compound  space group  functional  remark  result
glassy Si30.2La9.5O31.3N28.9  -  ML-r²SCAN+rVV10  a learned potential made the glass  ΔE_f -2.22 eV per atom
Si0.75Ge0.25/Si, coherently strained to (110)-oriented GaAs  -  ML-HSE06 + SOC  this method failed a lab check  valence band lineup (Si0.75Ge0.25 measured from Si) 0.14 eV
Cr1 Ge1 S3 Se1 Tl1  #148  ML-r²SCANh  -  formation enthalpy -0.67 eV per atom
Br1 Cl3 K2 O1  #38  ML-r²SCAN+rVV10  -  valence-band hole effective mass 3.7 mₑ
two-layer ThNi2Te2  -  ML-r²SCAN+rVV10  this method failed a lab check  work of separation W_sep 0.354 J m-2
Al4 Au1 Ni4  #139  ML-r2SCAN meta-GGA  -  bulk modulus B_0 171 GPa
YIr2/Ga2AsP(001) Schottky contact  -  ML-r2SCAN meta-GGA  -  interfacial energy σ 0.29 J m-2
glassy Al25.6B7.7Hf5.6Si3.8O34.4N22.9  -  ML-r²SCAN with HSE06's shift  a learned potential made the glass; this method failed a lab check  estimated Tauc gap 4.47 eV
B2 Li2 S5  #63  ML-r²SCAN+rVV10  -  formation enthalpy -0.81 eV per atom
glassy Si33.6B2.9O46.9N16.5  -  ML-r²SCAN+rVV10  a learned potential made the glass  density (d) 2.41 g/cm³
Tl2PbUSe4  P2/m  ML-r²SCAN+rVV10  -  bulk modulus B_0 39.9 GPa
YScO3/PbHfO3, coherently strained to (001)-oriented PbZrO3  -  an ML model of a dielectric-dependent hybrid + SOC  this method failed a lab check  valence band lineup (YScO3 measured from PbHfO3) -0.70 eV